Estimated by a model fitted to DFT

1. theta-Al2O3, Mn–H defect pair (Mn_i–H_i): ML-estimated HSE06 (remark: shallow levels aren't counted) transition level below conduction band (0/-1) 1.11 eV